| formula | symmetry | functional | result |
|---|---|---|---|
| Ga3Te2 | P63/mmc | ML-DFT (r2SCAN) | ωp,min 2.81 eV |
| Hf2Zr3Zn5Ge5Au5 | F-43m | ML-DFT (r2SCAN) | shear-wave speed cs 1.98 km/s |
| EuAl₆O₁₂H₄ | Fmm2 | ML-r²SCAN shifted to the HSE06 gap | refractive index at a wavelength of 589 nm 1.70 |
| Ac₃PO₃ | C2/m | ML-DFT (r2SCAN) | Debye sound velocity vD 2.18 km/s |
| CdSrGe₂O₆ | I4mm | ML-DFT (r2SCAN) | estimated minimum direct energy gap 2.20 eV |
| Cd0.125Mg0.875Se/Hg0.25Mg0.75Se on GaSb(110) | - | ML-HSE06 + SOC | estimated bandgap of Hg₀.₂₅Mg₀.₇₅Se 1.99 eV |
| NaCoIn2 | Fm-3m | ML-DFT (r2SCAN) | volumetric mass density 6.66 g/cm^3 |
| TiO(201)/PtAs₂(110) | - | ML-r²SCAN+rVV10 | interface dipole barrier -2.12 eV |
| Ta₆S(001)/Zr₂N₂S(0001) | - | ML-r²SCAN+rVV10 | shortest film–substrate distance 2.02 Å |
| Mg2MnAg | P4/mmm | ML-DFT (r2SCAN) | ρλ product along the least favorable axis 15.3 ×10⁻¹⁶ Ω m² |
| KRb₂YAs₂F₁₆ | P2₁/c | ML-DFT (r2SCAN) | highest infrared intensity among the vibrational modes 530 km/mol |
| Ba2YIrO6 | Fm-3m | ML-DFT (r2SCAN) | spin polarization P of the electric current -100 % |
| Ta₂PtO₆ | P6₂22 | ML-r²SCAN+rVV10 | vl 5.58 km/s |
| NiSc₃Te | P2₁/m | ML-r²SCAN+rVV10 | luminous transmittance of a 10 nm thick film 35.1 % |
| ScTbNiIr | F-43m | ML-DFT (r2SCAN) | −ε′/ε″ (633 nm) 0.30 |
| La₃YSb₂N | I4/mmm | ML-r²SCAN+rVV10 | figure of merit ρλ along the optimal transport axis 17.8 ×10⁻¹⁶ Ω m² |